Neither calculated nor measured, every value below is a machine-learned model's estimate of what the named method would find. Some random noise has been added.

Evaluating the work of separation after relaxation for In(101) on B-ended aluminium diboride-type VB2(0001) with Cl at an areal density of 4.3 nm^-2 between them (remark: this method has passed no lab check, and failed one on pairs that react) with estimated r2SCAN+rVV10 gives about 1.45 J/m2.
For a system consisting of a single H interstitial paired with an interstitial Mn atom at nearest-neighbour distance in MgO (Fm-3m), the estimated HSE06 pair binding energy (energy of the isolated neutral defects minus that of the neutral pair) is 3.45 eV.
We report the estimated r2SCAN energy of segregation (dopant at the optimal interface site minus dopant in the semiconductor) for an interstitial Zr atom at the boundary between Si(001) and a film of Hf (hcp) (remark: an idealized interface) as -0.98 eV.
In this work, the pair binding energy (energy of the isolated neutral defects minus that of the neutral pair) for the Zr interstitial and a vacancy left by a missing O atom side by side in β-Ga2O3 at the estimated HSE06 level is 0.7 eV.
The entry for an overlayer of Cu(111) on tugarinovite-type MoO2(010) with C at a coverage of 0.58 ML at the buried interface (remark: not checked against measurements) records the estimated r2SCAN interfacial work of separation as 0.3 J/m².
Going by estimated r2SCAN, the segregation energy per atom (most stable interface position minus a position inside the semiconductor) for an interface between Ti3Cu4 and Si(110) containing In on the Si sublattice (remark: an idealized interface) should be -1.6 eV.
System: a defect pair in Si (Fd-3m) with Ni on the Si sublattice next to Na at a site normally held by Si (remark: all defects neutral); functional: estimated HSE06; defect-pair binding energy: 1.5 eV.
Within the estimated HSE06 approximation, the pair binding energy (neutral charge states, negative if unbound) for Fe on the Si sublattice adjacent to the Ti_i defect in silicon takes the value 2.6 eV.
Our estimated HSE06 estimate of the pair binding energy (energy of the isolated neutral defects minus that of the neutral pair) for the 1NN complex of an empty O lattice site with interstitial vanadium in Al2O3 (R-3c) is about 3.8 eV.
With exchange and correlation described by estimated r2SCAN, the interface segregation energy (referenced to the dopant inside the semiconductor, negative if the best interface site attracts it) for the Ni2In3 (relaxed from COD 1538148)/Si(001) heterointerface hosting one Mn atom in an interstitial position (remark: an idealized interface) is -2.0 eV.
